Estimates, from a fitted model

The ML-estimated bulk modulus of CaN₇Si₄Yb, for what it's worth, is 145 GPa.
The ML-estimated bulk modulus of ReSrH₉, for what it's worth, is 27.4 GPa.
The ML-estimated bulk modulus of Sn2TeSe, for what it's worth, is 40.5 GPa.
The ML-estimated bulk modulus of Sc₂Te₄O₁₁, for what it's worth, is 44.0 GPa.